Compound & Space group & Case & Functional & Remark & Result \\
\hline
Bi2S3(100) with a CdGeAs2(110) overlayer & - & - & ML-r2SCAN+rVV10 with HSE06 band edges & - & valence-band offset (CdGeAs2 minus Bi2S3) 1.53 eV \\
tetragonal Bi4BeNb8Zr14 & P4/mmm, no. 123 & (001) facet & ML-r²SCAN & - & WF 3.87 eV \\
C7H14ClNO6 & P-1 & - & ML-r2SCAN+rVV10 & - & hole effective mass mh* 13.9 m_0 \\
non-crystalline In0.17Ge0.41Se0.42 & - & - & ML-r²SCAN & a learned potential made the glass & ε(0) 25.5 \\
orthorhombic Zn7Au4Y3 & Immm, no. 71 & (123) facet & an ML model of the study of adsorption in HSE06 (starting from r2SCAN's structures) & - & HSE06 ΔE_ads(H) -0.38 eV \\
Sr2YSbO6 & P21/c & Li on Sr's site & ML-DD-RSH-CAM & further charges may be stable & E(+/0) - E_VBM 1.56 eV \\
Sr2GdCa3O7 & Pmmm & - & ML-r2SCAN+U & - & incompressibility 102 GPa \\
hexagonal Au5Eu & P6/mmm, no. 191 & - & ML-r²SCAN & - & ħω_p 5.38 eV \\